README: all listed values are machine-learned estimates of what the stated method would give and should not be cited as calculations or measurements. Some random noise has been added.

If you need the interfacial work of separation (both surfaces relaxed, impurity retained by the one that binds it more strongly) for the Pt (111)/PtCoO2 (01-12) boundary decorated with 11.6 atoms of oxygen per square nanometre (remark: this method has passed no lab check, and failed one on pairs that react), surrogate r2SCAN+rVV10 gives 1.4 J/m2.
For reference, the surrogate HSE06 pairing energy (positive means attraction) for neutral pair from neutral constituents for H on O's site next to interstitial S in alpha-SnO (P4/nmm) is 0.1 eV.
Within the surrogate r²SCAN approximation, the segregation energy for copper at an interstitial site at the interface of Si (110) with an overlayer of VSi2 (CrSi2 type) (remark: an idealized interface) takes the value -1.9 eV.
For reference, the surrogate HSE06 pair binding energy for neutral pair from neutral constituents (positive if bound) for a silicon substitutional on sulfur neighboring a silicon substitutional on tungsten in 2H-WS2 is 1.2 eV.
The predicted work of separation after relaxation for the Pb (001)/NiSi (111) junction incorporating oxygen at a coverage of 1.33 ML (remark: not checked against measurements), using surrogate r²SCAN, is 0.3 J/m2.
The surrogate HSE06 result for the trapping energy (energy released when the neutral cluster binds one more neutral interstitial) of interstitial gold held at a single SbV defect in α-germanium is 4.2 eV.
For the segregation energy (energy change on moving the dopant from inside the semiconductor to its most stable interface site) of an interface between PtGe2 (CaCl2 type) and Ge (100) containing the Hf_i defect (remark: an idealized interface), surrogate r²SCAN yields -3.4 eV.
Our surrogate r²SCAN estimate of the work of separation (relaxed, with the impurity staying on whichever surface gives the lower energy) for the Ir (111)/Pd2Si (0001) interface after the addition of carbon at a coverage of 0.44 ML (remark: not checked against measurements) is about 1.97 J/m2.
The surrogate HSE06 Eb for neutral defects (energy cost of separating the pair) for a nearest-neighbor Ni_i–H_i pair in Ge is 1.51 eV.
Surrogate r2SCAN+rVV10 separation energy per unit area (after relaxation, impurity kept on the side that minimizes the energy) for Sn (100) deposited over a sheet density of 5.3e14 fluorine atoms per cm² on PtSi (111) (remark: this method has passed no lab check, and failed one on pairs that react): 1.0 J/m2.
